Hf44Mn2Ge9Sb7 in Fm-3, #202, (311) face; ML-DFT (r2SCAN); γ_surf 1.86 J m⁻²
glassy Al0.66Mg0.29Si0.05O1.38; ML-hybrid DFT (HSE06) (remark: a learned potential made the glass); predicted band gap including tail states 4.96 eV
Sb2O3 in P21/c, (10-1) surface, from the bulk band edges; ML-hybrid DFT (HSE06); ionization energy 5.82 eV
MgCdGe2P4 in I-4, #82; ML-DFT (r2SCAN); static εr 11.8
Ba8Ca7TlSn8Hg7O in P4/nmm, #129; ML-DFT (r2SCAN); shear modulus of elasticity 21.7 GPa
Rb2ZrTe3O12 in P4332, #212; ML-DFT (r2SCAN); B0 118 GPa
BaGa2Ge2O8 in P21/c, #14, As on the Ge site (AsGe); ML-r²SCAN with HSE06 band edges (remark: further charges may be stable); transition level ε(0/-1) measured from the VBM 4.05 eV
monolayer PtTe2 on Pd(111); ML-r²SCAN+rVV10; unrelaxed W_sep 1.93 J m⁻²
IrCu2 in Immm, #71, (101) face; ML-DFT (r2SCAN); workfunction 5.04 eV
Mg3Ta in P63/mmc, #194; ML-DFT (r2SCAN); electron-phonon resistivity at 300 K 28.8 μΩ·cm
SrLaTeSi3 in R-3m, #166; ML-DFT (r2SCAN); B0 57 GPa
glassy Ta0.66Si0.26Ti0.08O2.33; ML-r²SCAN+rVV10 (remark: a learned potential made the glass); elastic modulus (E) 83 GPa
amorphous Si45Al36Ta13Ti6 oxide; ML-hybrid DFT (HSE06) (remark: a learned potential made the glass); predicted band gap including tail states 4.64 eV
TaN(10-10) (P-62m)/Bi2Ti4O11(201) (C2/c) stack; ML-r²SCAN+rVV10 (remark: this method failed a lab check); work of separation per unit area 2.84 J m⁻²
Lu3Si5/c-BN(001) Schottky contact; ML-DFT (r2SCAN); energy per unit interface area 2.93 J m⁻²
Mg9CuP7 in Ima2, #46, (100) face; ML-DFT (r2SCAN); γ_surf 0.75 J m⁻²